Machine-learning estimates, not calculations

α-GaN, interstitial lithium neighboring interstitial lithium by ML-estimated HSE06 hybrid DFT -> pair binding energy (energy released on pairing) for neutral pair from neutral constituents -0.29 eV
molybdenite (MoS2) (P6_3/mmc), sulfur-site nitrogen neighboring molybdenum-site potassium by surrogate HSE06 hybrid DFT -> pair binding energy (energy released on pairing) for neutral pair from neutral constituents 1.33 eV
β-Ga2O3 (C2/m), interstitial Li next to interstitial Ni by ML-predicted HSE06 hybrid DFT (remark: shallow levels aren't counted) -> (3+/2+) CTL above the VBM 2.15 eV
α-Al2O3, aluminum-site lithium neighboring aluminum-site gallium by ML-predicted HSE06 hybrid DFT (remark: shallow levels aren't counted) -> (1+/0) CTL above the VBM 0.76 eV
diamond-cubic C, carbon-vacancy-assisted migration of carbon-site titanium, charge state -2 by ML-estimated r2SCAN meta-GGA -> migration barrier 8.12 eV
monoclinic ZrO2 (P21/c), I on O's site next to Ni on Zr's site by ML-predicted HSE06 hybrid DFT -> pair binding energy (energy released on pairing) for (I_O-Ni_Zr)^••• from I_O^••• + Ni_Zr^× 1.79 eV
monoclinic HfZrO4 (Pc), zirconium-site antimony neighboring oxygen-site gallium, chemically ordered alloy by estimated HSE06 hybrid DFT -> pair binding energy (energy released on pairing) for (Ga_O-Sb_Zr)′′ from Ga_O′ + Sb_Zr′ 1.05 eV
Si2N2O (Cmc21), vacancy of O next to interstitial Cu by ML-HSE06 hybrid DFT -> pair binding energy (energy released on pairing) for (V_O-Cu_i)^× from V_O^× + Cu_i^× 2.22 eV
alpha-quartz SiO2 (P3_221), interstitial sodium neighboring a silicon vacancy by ML-estimated HSE06 hybrid DFT -> pair binding energy (energy released on pairing) for (V_Si-Na_i)′′′ from V_Si′′′′ + Na_i^• 5.39 eV
bixbyite Y2O3, interstitial beryllium neighboring an yttrium vacancy by ML-estimated HSE06 hybrid DFT (remark: shallow levels aren't counted) -> (2+/1−) CTL below the CBM 4.54 eV
monoclinic HfO2, interstitial sodium neighboring oxygen-site carbon by estimated HSE06 hybrid DFT (remark: shallow levels aren't counted) -> (5+/2+) CTL above the VBM 2.62 eV
2H-AlN, nitrogen-site tellurium neighboring nitrogen-site phosphorus by ML-predicted HSE06 hybrid DFT -> pair binding energy (energy released on pairing) for neutral pair from neutral constituents 0.23 eV
hexagonal La2O3, interstitial potassium neighboring interstitial cobalt by ML-predicted HSE06 hybrid DFT (remark: shallow levels aren't counted) -> (4+/3+) CTL above the VBM 1.35 eV
α-quartz GeO2 (P3_121), germanium vacancy neighboring oxygen-site sulfur by estimated HSE06 hybrid DFT -> pair binding energy (energy released on pairing) for neutral pair from neutral constituents 4.75 eV
zinc blende ZnS (F-43m), zinc-site lutetium neighboring zinc-site germanium by ML-predicted HSE06 hybrid DFT -> pair binding energy (energy released on pairing) for (Ge_Zn-Lu_Zn)^••• from Ge_Zn^•• + Lu_Zn^• -0.68 eV
zinc blende BN, interstitial nickel neighboring interstitial copper by ML-predicted HSE06 hybrid DFT -> pair binding energy (energy released on pairing) for Fermi level at the conduction band minimum 1.44 eV
monoclinic InGaZnO4 (P2/m), gallium vacancy neighboring zinc-site phosphorus, chemically ordered alloy by estimated HSE06 hybrid DFT -> pair binding energy (energy released on pairing) for Fermi level at the conduction band minimum 2.02 eV
ZB GaAs, gallium-site tantalum neighboring gallium-site indium by ML-predicted HSE06 hybrid DFT -> pair binding energy (energy released on pairing) for neutral pair from neutral constituents 0.06 eV
zinc blende SiC, interstitial fluorine neighboring carbon on the silicon site by estimated HSE06 hybrid DFT -> pair binding energy (energy released on pairing) for Fermi level at the valence band maximum 1.24 eV
diamond-cubic Ge (Fd-3m), Ag on Ge's site next to interstitial Na by estimated HSE06 hybrid DFT -> pair binding energy (energy released on pairing) for (Ag_Ge-Na_i)′ from Ag_Ge′′ + Na_i^• 0.79 eV
zinc blende ZnTe, diffusion of interstitial molybdenum, charge state 0 by ML-estimated r2SCAN meta-GGA -> migration barrier 0.98 eV
sphalerite ZnSe, zinc-site niobium neighboring zinc-site calcium by ML-estimated HSE06 hybrid DFT (remark: shallow levels aren't counted) -> (1+/0) CTL above the VBM 1.95 eV
zinc blende SiGe, interstitial nitrogen neighboring germanium-site boron, chemically ordered alloy by ML-estimated HSE06 hybrid DFT -> pair binding energy (energy released on pairing) for (B_Ge-N_i)′ from B_Ge′ + N_i^× 0.58 eV
diamond cubic Si (Fd-3m), Pt on Si's site next to interstitial Cu by surrogate HSE06 hybrid DFT (remark: shallow levels aren't counted) -> (1+/0) CTL above the VBM 0.47 eV
c-In2O3, interstitial iron neighboring indium-site carbon by ML-HSE06 hybrid DFT -> pair binding energy (energy released on pairing) for neutral pair from neutral constituents 1.37 eV